Surrogate-model predictions

## hexagonal MoN (10-11)/orthorhombic BaCu2Se2 (100) interface
estimated r2SCAN+rVV10 results
remark: this method failed a lab check: work of separation
interfacial work of separation: 2.25 J/m²

## Mg (0001) bonded to Ta-terminated Ta2AlC (0001)
estimated r2SCAN+rVV10 results
remark: this method has passed no lab check, and failed one on pairs that react
interfacial work of separation: 3.15 J/m²

## cubic RuAl (100)/cubic LaB6 (111) interface
estimated r2SCAN+rVV10 results
interfacial work of separation: 3.95 J/m²

## hexagonal LaGa2 (10-12)/rhombohedral KNdS2 (10-14) interface
estimated r2SCAN+rVV10 results
remark: this method failed a lab check: work of separation
interfacial work of separation: 1.13 J/m²

## cubic SrF2 (110)/tetragonal NaMgAs (101) interface
estimated r2SCAN+rVV10 results
interfacial work of separation: 0.89 J/m²

## rhombohedral As (0001)/tetragonal NbIr (110) interface
estimated r2SCAN+rVV10 results
interfacial work of separation: 2.74 J/m²

## tetragonal V3B2 (110)/hexagonal MgTe (11-20) interface
estimated r2SCAN+rVV10 results
remark: this method failed a lab check: work of separation
interfacial work of separation: 1.72 J/m²

## orthorhombic HfGe2 (010)/cubic LuRh2 (111) interface
estimated r2SCAN+rVV10 results
interfacial work of separation: 3.82 J/m²

## TaN (10-10) (P-6m2)/cubic VRh3 (110) interface
estimated r2SCAN+rVV10 results
interfacial work of separation: 2.96 J/m²

## cubic Rh (110)/rhombohedral RbTmS2 (10-11) interface
estimated r2SCAN+rVV10 results
remark: this method failed a lab check: work of separation
interfacial work of separation: 1.52 J/m²

## monoclinic ZrSe3 (001)/orthorhombic Sr2GeSe4 (100) interface
estimated r2SCAN+rVV10 results
interfacial work of separation: 0.32 J/m²

## cubic PtIn2 (111)/trigonal MgBe2N2 (0001) interface
estimated r2SCAN+rVV10 results
remark: this method failed a lab check: work of separation
interfacial work of separation: 0.46 J/m²

## trigonal Sc2C (0001)/orthorhombic VB (010) interface
estimated r2SCAN+rVV10 results
interfacial work of separation: 3.72 J/m²

## Fm-3m ScAs(100) on Fm-3m NaI(110)
estimated r2SCAN+rVV10 results
remark: this method failed a lab check: work of separation
interfacial work of separation: 0.35 J/m²

## trigonal HfTe2 (0001)/cubic PrB6 (111) interface
estimated r2SCAN+rVV10 results
interfacial work of separation: 0.47 J/m²

## rhombohedral SmSI (0001)/tetragonal Th2N2Te (101) interface
estimated r2SCAN+rVV10 results
interfacial work of separation: 0.48 J/m²

## cubic Ag (111)/tetragonal InGaAs2 (112) [zincblende (110)] interface
estimated r2SCAN+rVV10 results
remark: this method failed a lab check: work of separation
interfacial work of separation: 1.14 J/m²

## tetragonal VNi3 (112)/cubic PbS (111) interface
estimated r2SCAN+rVV10 results
remark: this method failed a lab check: work of separation
interfacial work of separation: 1.1 J/m²

## orthorhombic CdP2 (100)/cubic CuBr (110) interface
estimated r2SCAN+rVV10 results
interfacial work of separation: 0.71 J/m²

## R-3m GeSb2Te4(0001) on I41/amd TbAsO4(100)
estimated r2SCAN+rVV10 results
interfacial work of separation: 0.3 J/m²

## cubic CoSi (110)/hexagonal VP (10-10) interface
estimated r2SCAN+rVV10 results
interfacial work of separation: 2.69 J/m²

## tetragonal PdHg (101)/monoclinic PbTi3O7 (001) interface
estimated r2SCAN+rVV10 results
remark: this method failed a lab check: work of separation
interfacial work of separation: 0.68 J/m²

## hexagonal NiSb (10-10)/rhombohedral Bi2Te2Se (0001) interface
estimated r2SCAN+rVV10 results
remark: this method failed a lab check: work of separation
interfacial work of separation: 0.34 J/m²

## hexagonal Sr (10-10)/cubic TiC (100) interface
estimated r2SCAN+rVV10 results
interfacial work of separation: 1.51 J/m²